Estimated by a model fitted to DFT

| Compound | Case | Method | Remark | Result |
|---|---|---|---|---|
| zinc-blende SiC | Cl_C-P_C complex | surrogate HSE06 | - | binding energy (positive if they attract) (Fermi level at mid-gap) -1.18 eV |
| polar orthorhombic HfO2 | nearest-neighbor pair of Si at a Hf site and a B atom occupying a Hf site | ML-HSE06 | - | reaction energy gain for B_Hf(-3) + Si_Hf(-2) → B_Hf–Si_Hf(-5) 0.18 eV |
| theta-Al2O3 | complex of a Na_Al substitution and an extra, interstitial nickel atom | ML-HSE06 | shallow levels aren't counted | transition level above valence band (-1/-2) 4.84 eV |
| silicon | Ba_Si-F_i pair | estimated HSE06 | shallow levels aren't counted | (+1/-1) level measured from the valence band maximum 0.78 eV |
| monoclinic ZrO2 | Mn occupying one Zr site and one Y atom in place of a host Zr atom side by side | surrogate HSE06 | shallow levels aren't counted | thermodynamic 0/-1 level above the valence band 1.29 eV |